Estimated by a model fitted to DFT

Calculations on an interstitial Co atom paired with a Sc substitutional on B in zinc-blende BN with ML-predicted HSE06 yield a pair binding energy for neutral pair from neutral constituents (positive = bound) of 0.81 eV.

With estimated HSE06, we obtain for the C self-interstitial paired with substitutional Ga in diamond (C) a pair binding energy for (Ga(C)–C(i))^2- from Ga(C)^- + C(i)^- (positive = bound) of 1.45 eV.

Calculations on a Hf substitutional on Al paired with a Fe substitutional on Al in AlN with ML-HSE06 yield a pair binding energy for (Fe(Al)–Hf(Al))^0 from Fe(Al)^- + Hf(Al)^+ (positive = bound) of 0.87 eV.

With ML-estimated HSE06, we obtain for a Hf substitutional on Mg paired with a B substitutional on Mg in MgO a pair binding energy for neutral pair from neutral constituents (positive = bound) of 1.75 eV.

Calculations on a Mo substitutional on Ga paired with a Ca substitutional on Ga in β-Ga2O3 with estimated HSE06 yield a pair binding energy for (Ca(Ga)–Mo(Ga))^- from Ca(Ga)^- + Mo(Ga)^0 (positive = bound) of 0.06 eV.

With ML-HSE06, we obtain for a vacancy on the O sublattice paired with a Cd substitutional on Zn in ZnO a pair binding energy for (Cd(Zn)–V(O))^2+ from Cd(Zn)^0 + V(O)^2+ (positive = bound) of 0.26 eV.

Calculations on a vacancy on the Te sublattice paired with a Hf substitutional on Zn in ZnTe with estimated HSE06 yield a pair binding energy for (Hf(Zn)–V(Te))^2+ from Hf(Zn)^2+ + V(Te)^0 (positive = bound) of 0.51 eV.

With surrogate HSE06, we obtain for an interstitial Cu atom paired with a La substitutional on Zn in zinc-blende ZnS [No. 216] a pair binding energy for (La(Zn)–Cu(i))^2+ from La(Zn)^+ + Cu(i)^+ (positive = bound) of -0.21 eV.